Properties predicted by machine learning for materials that may not exist

We ran ML-r²SCAN+rVV10 on Ca(SH)Br (C2/m) and found that its energy of formation including the spin-orbit interaction is -1.56 eV per atom. When ordered RbI0.75Br0.25 (Cmmm) is calculated with ML-r²SCAN+rVV10, the energy of formation including the spin-orbit interaction is -1.76 eV per atom. We ran ML-DFT (r2SCAN) on the Zr-Nb-Ir compound Zr2NbIr9 (P4/mmm) and found that its energy of formation including the spin-orbit interaction is -0.78 eV per atom. We ran ML-DFT (r2SCAN) on the Ta-Ni-Pd compound Ta6Ni5Pd (Immm) and found that its energy of formation including the spin-orbit interaction is -0.20 eV per atom.